Estimates from a network trained on simulations for materials that may not exist (not calculations)

When a-ZrO2–PbO–Bi2O3–TiO2 (51.1 mol% ZrO2, 27.2 mol% PbO, 8.7 mol% Bi2O3, 13 mol% TiO2) is calculated with ML-r2SCAN+rVV10 (remark: a learned potential made the glass), the mass density is 6.53 g cm⁻³. We ran ML-r2SCAN+rVV10 on a-Ta0.93Hf0.07O1.18N0.86 (remark: a learned potential made the glass) and found that its mass density is 8.94 g cm⁻³. We ran ML-r2SCAN+rVV10 on amorphous La64Zr23Ta13 oxide (remark: a learned potential made the glass) and found that its mass density is 6.40 g cm⁻³. We ran ML-r2SCAN+rVV10 on a-Ta2O5–SiO2 (49.3 mol% Ta2O5, 50.7 mol% SiO2) (remark: a learned potential made the glass) and found that its mass density is 5.72 g cm⁻³. When a-In2O3–SiO2 (34.2 mol% In2O3, 65.8 mol% SiO2) is calculated with ML-r2SCAN+rVV10 (remark: a learned potential made the glass), the mass density is 4.59 g cm⁻³. We ran ML-r2SCAN+rVV10 on In59Al25As7Sb9 metallic glass (at.%) (remark: a learned potential made the glass) and found that its mass density is 5.84 g cm⁻³. When amorphous B46Ba35Mg19 oxide is calculated with ML-r2SCAN+rVV10 (remark: a learned potential made the glass), the mass density is 4.04 g cm⁻³. We ran ML-r2SCAN+rVV10 on amorphous Y35B33Si20Sn12 oxide (remark: a learned potential made the glass) and found that its mass density is 4.04 g cm⁻³. When amorphous BiSiInZrO$_x$N$_y$ (Bi:Si:In:Zr = 38:35:19:8, O:N = 50:50) is calculated with ML-r2SCAN+rVV10 (remark: a learned potential made the glass), the mass density is 6.19 g cm⁻³. When a-SnO2–GeO2–Ga2O3 (71.4 mol% SnO2, 20.5 mol% GeO2, 8.1 mol% Ga2O3) is calculated with ML-r2SCAN+rVV10 (remark: a learned potential made the glass), the mass density is 6.03 g cm⁻³. When a-In2O3–ZnO–ZrO2–MgO (33.3 mol% In2O3, 29.3 mol% ZnO, 28 mol% ZrO2, 9.3 mol% MgO) is calculated with ML-r2SCAN+rVV10 (remark: a learned potential made the glass), the mass density is 6.10 g cm⁻³. When a-ZrO2–Y2O3–HfO2 (61.8 mol% ZrO2, 21.2 mol% Y2O3, 17 mol% HfO2) is calculated with ML-r2SCAN+rVV10 (remark: a learned potential made the glass), the mass density is 5.98 g cm⁻³. We ran ML-r2SCAN+rVV10 on amorphous Ge38As8Se38Te16 (remark: a learned potential made the glass) and found that its mass density is 4.79 g cm⁻³. We ran ML-r2SCAN+rVV10 on a-SiO2–P2O5–CaO–La2O3 (58 mol% SiO2, 18.5 mol% P2O5, 18.5 mol% CaO, 4.9 mol% La2O3) (remark: a learned potential made the glass) and found that its mass density is 2.83 g cm⁻³. We ran ML-r2SCAN+rVV10 on amorphous Al36Nb24Ta21Bi19 oxide (remark: a learned potential made the glass) and found that its mass density is 5.81 g cm⁻³. We ran ML-r2SCAN+rVV10 on a-In2O3–SiO2–GeO2 (28.2 mol% In2O3, 46.2 mol% SiO2, 25.6 mol% GeO2) (remark: a learned potential made the glass) and found that its mass density is 4.66 g cm⁻³. We ran ML-r2SCAN+rVV10 on a-Ta2O5–WO3 (55 mol% Ta2O5, 45 mol% WO3) (remark: a learned potential made the glass) and found that its mass density is 6.71 g cm⁻³. We ran ML-r2SCAN+rVV10 on a-SiO2–ZrO2–B2O3 (66.7 mol% SiO2, 27.5 mol% ZrO2, 5.8 mol% B2O3) (remark: a learned potential made the glass) and found that its mass density is 2.92 g cm⁻³. We ran ML-r2SCAN+rVV10 on amorphous As32B16Te52 (remark: a learned potential made the glass) and found that its mass density is 5.04 g cm⁻³. When a-La2O3–Ta2O5 (72 mol% La2O3, 28 mol% Ta2O5) is calculated with ML-r2SCAN+rVV10 (remark: a learned potential made the glass), the mass density is 6.89 g cm⁻³. When a-P2O5–SiO2 (51.5 mol% P2O5, 48.5 mol% SiO2) is calculated with ML-r2SCAN+rVV10 (remark: a learned potential made the glass), the mass density is 2.46 g cm⁻³. We ran ML-r2SCAN+rVV10 on a-Ga2O3-B2O3-Al2O3 (molar ratio 57:25:18) (remark: a learned potential made the glass) and found that its mass density is 4.13 g cm⁻³. We ran ML-r2SCAN+rVV10 on a-Si0.81Al0.16B0.03O1.69N0.15 (remark: a learned potential made the glass) and found that its mass density is 2.36 g cm⁻³. We ran ML-r2SCAN+rVV10 on a-Al0.51Ba0.27Si0.16Hf0.06O0.77N0.47 (remark: a learned potential made the glass) and found that its mass density is 4.32 g cm⁻³.